Surrogate-model predictions

Compound & Theory & Remark & Work of separation [J/m²] \\
\hline
P-3m1 Ta2C(0001) on Pnma SrH2(100) & ML-estimated r²SCAN+rVV10 & this method failed a lab check: work of separation & 1.85 \\
VTc(100) grown on TaP(001) & ML-estimated r²SCAN+rVV10 & - & 4.93 \\
NaErS2(10-14) grown on NdS2(010) & ML-estimated r²SCAN+rVV10 & - & 0.73 \\
YRh2(111) grown on Rb2S(111) & ML-estimated r²SCAN+rVV10 & this method failed a lab check: work of separation & 1.28 \\
Ir2Si(100) grown on Li2S(110) & ML-estimated r²SCAN+rVV10 & this method failed a lab check: work of separation & 1.43 \\
P-42m AgIn5Se8(001) on F-43m SiGe(110) & ML-estimated r²SCAN+rVV10 & - & 0.61 \\
I-42m Cu2ZnGeS4(110) on P-1 In4Sn3O12(100) & ML-estimated r²SCAN+rVV10 & - & 0.95 \\
P63/mmc Hf(0001) on Cmcm ScGe(001) & ML-estimated r²SCAN+rVV10 & - & 2.81 \\
V6Si5(010) grown on SmRh(100) & ML-estimated r²SCAN+rVV10 & - & 4.57 \\
Zr(0001) grown on RbLuSe2(0001) & ML-estimated r²SCAN+rVV10 & this method failed a lab check: work of separation & 0.36 \\
ZrGeO4(112) grown on NaBr(100) & ML-estimated r²SCAN+rVV10 & - & 0.45 \\
Pmmn TaNi3(001) on P63/mmc ZrNi3(10-10) & ML-estimated r²SCAN+rVV10 & - & 5.41 \\